Estimates, from a fitted model

Columns: ML-estimated enthalpy of formation [eV/atom]; ML-estimated thermal conductivity [W/(m K)]; ML-estimated Debye temperature Θ_D [K]
K3Gd2Cl9 is -2.5 1.11 203
K2PbCl6 (space group Fm-3m) is -1.5 0.80 152
CdHBrO is -1.2 1.69 217
FeS2O6F2 is -1.7 2.33 345
Tl8SiTe6 is -0.28 0.370 105
gadolinium nitride (Gd2N3) is -1.3 4.15 362
CsSrI3 (space group Cmcm) is -1.9 0.54 109
cesium holmium fluoride (Cs2HoF5) is -3.7 1.16 187
vanadium telluride (V2Te3) (space group #11) is -0.50 1.90 209
potassium lanthanum bromide (K3LaBr6) is -2.1 0.71 146
magnesium carbide (Mg5C4) is 0.01 9.5 665
Ag2FeSnO4 (space group I-42m) is -1.1 2.39 257
Na2SiCF7 is -2.9 1.38 299
ordered Rb1.5Na0.5WO4 is -2.3 1.20 230
lithium nickel oxide (Li0.1Ni0.9O) is -1.3 12.7 601
FeAg2SiS4 (space group #121) is -0.56 0.85 253
SnMn is -0.09 8.5 295
indium(III) chloride is -1.4 1.69 166
bismuth selenochloride is -0.67 0.98 149
Nb0.832B1.9In0.1 is -0.66 64 778
barium lanthanum oxide (Ba3La4O9) is -3.4 1.39 312
dysprosium arsenide (DyAs5) is -0.54 2.13 268
scandium sulfide (Sc5S3) is -1.6 9.6 417
intermetallic WIn4 is 0.06 6.9 229
vanadium telluride (V14Te5) is -0.29 15.3 397
intermetallic Pd3Pb2 is -0.35 14.1 185
Yb3As5O12 is -2.3 2.81 307
intermetallic FePdTi2 is -0.41 16.1 350
As0.48P0.52 is -0.04 14.2 258
MgFe4Te3S2 is -0.49 1.89 224
cesium niobium fluoride (Cs3NbF8) is -3.3 0.80 177